Machine-learning estimates, not calculations

{"formula": "tetragonal ZnP₂ (001) on top of rhombohedral InSe (0001)", "xc": "ML-predicted r2SCAN+rVV10", "work of separation [J/m²]": 0.28}
{"formula": "tetragonal Mn₂Au (001) on top of fluorite CaF₂ (110)", "xc": "ML-predicted r2SCAN+rVV10", "remark": "this method failed a lab check: work of separation", "work of separation [J/m²]": 0.77}
{"formula": "hexagonal Nb₄AlC₃ (0001) on top of cubic ZrN (100)", "xc": "ML-predicted r2SCAN+rVV10", "work of separation [J/m²]": 2.43}
{"formula": "fcc Au (100) on top of rhombohedral NaRhO₂ (10-14)", "xc": "ML-predicted r2SCAN+rVV10", "remark": "this method failed a lab check: work of separation", "work of separation [J/m²]": 1.27}
{"formula": "Pmc21 ScAlN2(010) [wurtzite (10-10)] on P2/c ScTaO4(010)", "xc": "ML-predicted r2SCAN+rVV10", "work of separation [J/m²]": 1.78}
{"formula": "I4/mcm Ta2Ni(110) on R-3m Cs2O(0001)", "xc": "ML-predicted r2SCAN+rVV10", "remark": "this method failed a lab check: work of separation", "work of separation [J/m²]": 0.64}
{"formula": "P21/m TaSe3(001) on Cmc21 BaMgF4(010)", "xc": "ML-predicted r2SCAN+rVV10", "remark": "this method failed a lab check: work of separation", "work of separation [J/m²]": 0.23}
{"formula": "P42/mnm CrO2(100) on I4/mcm Zr2Si(101)", "xc": "ML-predicted r2SCAN+rVV10", "work of separation [J/m²]": 3.47}
{"formula": "Cmcm ScGe(111) on Fd-3m C(111)", "xc": "ML-predicted r2SCAN+rVV10", "remark": "this method failed a lab check: work of separation", "work of separation [J/m²]": 4.22}
{"formula": "P63/mmc Ti3Al(10-10) on P63/mmc Co(10-11)", "xc": "ML-predicted r2SCAN+rVV10", "work of separation [J/m²]": 4.76}
{"formula": "fcc Al (111) on top of orthorhombic AlInN₂ (010) [wurtzite (10-10)]", "xc": "ML-predicted r2SCAN+rVV10", "remark": "this method failed a lab check: work of separation", "work of separation [J/m²]": 2.34}
{"formula": "I4/mcm Mo5Ge3(110) on I-42d SiO2(100)", "xc": "ML-predicted r2SCAN+rVV10", "remark": "this method failed a lab check: work of separation", "work of separation [J/m²]": 2.55}
{"formula": "body-centered tetragonal In (101) on top of rhombohedral NaInS₂ (10-14)", "xc": "ML-predicted r2SCAN+rVV10", "remark": "this method failed a lab check: work of separation", "work of separation [J/m²]": 0.51}
{"formula": "P63/mmc Dy(10-10) on Im-3m V(100)", "xc": "ML-predicted r2SCAN+rVV10", "work of separation [J/m²]": 2.94}
{"formula": "TaB (111) covered by Pt (111)", "xc": "ML-predicted r2SCAN+rVV10", "remark": "this method has passed no lab check, and failed one on pairs that react", "work of separation [J/m²]": 4.97}
{"formula": "tetragonal Mn₂Au (110) on top of cubic Xe (111)", "xc": "ML-predicted r2SCAN+rVV10", "remark": "this method failed a lab check: work of separation", "work of separation [J/m²]": 0.21}